# Approximate values from a learned model for materials that may not exist (not calculations)

Calculations on erbium dihydride in contact with gallium arsenide (001) with ML-r2SCAN with HSE06 band edges (remark: this method failed a lab check; 4f levels left out) yield a Schottky barrier to the conduction band of 0.29 eV.
With ML-r2SCAN meta-GGA, we obtain for SmZr12(101) surface (space group I4/mmm) a work function of 3.51 eV.
With ML-HSE06 hybrid DFT, we obtain for CaIn2Se4 (space group Fddd) a predicted band-gap energy of 2.51 eV.
With ML-r2SCAN meta-GGA, we obtain for La7Zr7Cu14As4 (space group Pmmm) a Drude plasma energy ħΩ_p of 2.18 eV.
With ML-r2SCAN+rVV10, we obtain for CsSn3As3 (space group P-6) a Tr(κL)/3 of the isotopically pure material at 300 K (BTE, r2SCAN functional) of 1.51 W/(m·K).
With ML-r2SCAN+rVV10, we obtain for AuSBr (space group P-1) an effective mass of a hole (m*h) of 1.05 m0.
Calculations on Sc3Sb2Te (space group Immm) with ML-r2SCAN meta-GGA yield a Drude plasma energy ħΩ_p of 3.64 eV.
With ML-r2SCAN+rVV10, we obtain for B-N-Co glass (17 at.% N and 15 at.% Co, balance B, 2.279 g/cc) (remark: a learned potential made the glass) a Young's modulus E of 250 GPa.
With ML-r2SCAN meta-GGA, we obtain for Fr2S2O7 (space group P-1) a high-frequency dielectric constant ε∞ of 2.38.
Calculations on Pd3MoZn2 (space group P-3m1) with ML-r2SCAN meta-GGA yield a predicted band-gap energy of 0.00 eV.
Calculations on Ca2Pt4Sb3Bi (space group P-4m2) with ML-r2SCAN meta-GGA yield a predicted band-gap energy of 0.00 eV.
With ML-r2SCAN meta-GGA, we obtain for Y5CoGa2 (space group Pbam) a bulk modulus K of 58 GPa.
Calculations on ordered Ge0.9375Sn0.0625Te (space group Im-3m) with ML-HSEsol yield a heat of formation of -0.05 eV/atom.
Calculations on the Ge0.75Si0.25/Ge0.28125Si0.71875 interface, coherently strained to (001)-oriented GaAs with ML-HSE06 with spin–orbit coupling (remark: this method failed a lab check) yield a valence-band edge of Si0.25Ge0.75 above that of Si0.71875Ge0.28125 of 0.26 eV.
With ML-r2SCAN+rVV10, we obtain for Cd6Ga2SnBr9Cl11 (space group Pna2_1) a me* of 0.68 m0.
Calculations on the (301) surface of silicon dioxide (SiO2) (space group P4_2/mnm) with ML-RPBE yield an Ead of C using RPBE of 4.79 eV.